Sr2LaAg2Sn2 [R-3m] / ML-r²SCAN / plasma energy ħω_p: 2.07 eV
Hf6RhAs2 [P-62m] / ML-r²SCAN / plasma energy ħω_p: 3.58 eV
Pa2V2SnSe6 [P4/mbm] / ML-r2SCAN+rVV10 / plasma energy ħω_p: 1.28 eV
Ca2Al3GaOs3Pt6Se4 [P-4m2] / ML-r²SCAN / plasma energy ħω_p: 2.51 eV
OSn2 [Cmce] / ML-r²SCAN / plasma energy ħω_p: 3.90 eV
SrNi2Ge2 [I4/mmm] / ML-r²SCAN / plasma energy ħω_p: 4.98 eV
Si2GaAl2 [Pmmn] / ML-r²SCAN / plasma energy ħω_p: 5.47 eV
ZrCuAgAu [F-43m] / ML-r²SCAN / plasma energy ħω_p: 4.63 eV
Sc3HfNi8 [R3m] / ML-r²SCAN / plasma energy ħω_p: 2.91 eV
La5AlSi2 [I4/mcm] / ML-r²SCAN / plasma energy ħω_p: 1.83 eV
Ca2Pd2Pt4P [I4/mmm] / ML-r²SCAN / plasma energy ħω_p: 3.85 eV
InZr6Rh5 [Immm] / ML-r²SCAN / plasma energy ħω_p: 3.34 eV
Al2InAg4P10 [Cmme] / ML-r²SCAN / plasma energy ħω_p: 2.10 eV
V2Ga3Al4 [C2/m] / ML-r²SCAN / plasma energy ħω_p: 2.47 eV
FeS [P4/mmm] / ML-r²SCAN / plasma energy ħω_p: 1.56 eV
CaZn2In [Cmcm] / ML-r²SCAN / plasma energy ħω_p: 4.71 eV
La16As2P3S3O8 [Pnma] / ML-r2SCAN+rVV10 / plasma energy ħω_p: 2.04 eV
Zr3RuSn [P-1] / ML-r²SCAN / plasma energy ħω_p: 2.30 eV
Mg3Ir3Cu2C [Pbca] / ML-r²SCAN / plasma energy ħω_p: 4.13 eV
Hf5Sc5TiZn [P3m1] / ML-r²SCAN / plasma energy ħω_p: 2.02 eV
Sc2TaS6 [R-3] / ML-r²SCAN / plasma energy ħω_p: 1.97 eV
Rh3Ge4 [Pnma] / ML-r²SCAN / plasma energy ħω_p: 2.92 eV
Pd8CuBi2 [C2/m] / ML-r²SCAN / plasma energy ħω_p: 3.96 eV
Li5Sr3Cd2 [Cmmm] / ML-r²SCAN / plasma energy ħω_p: 3.71 eV
Gd5Si3B [P63/mcm] / ML-r²SCAN / plasma energy ħω_p: 2.08 eV
Cu2AlTeS2 [Cc] / ML-r²SCAN / plasma energy ħω_p: 2.30 eV
Ti3S4 [P63/m] / ML-r²SCAN / plasma energy ħω_p: 1.60 eV
Zr3AuIn2 [P4/mmm] / ML-r²SCAN / plasma energy ħω_p: 4.31 eV
IrSn4 [P4/nbm] / ML-r2SCAN+rVV10 / plasma energy ħω_p: 3.92 eV
Nb2B2As [Pmmn] / ML-r²SCAN / plasma energy ħω_p: 4.18 eV
NpSc2In21Pt6 [I4/mmm] / ML-r²SCAN / plasma energy ħω_p: 3.50 eV
VMnCoRu [F-43m] / ML-r²SCAN / plasma energy ħω_p: 2.55 eV